ML estimates for real and hypothetical materials:

Sr₄Ga₃Ag (Pmm2) by ML-DFT-r2SCAN → elastic constant C66 20.7 GPa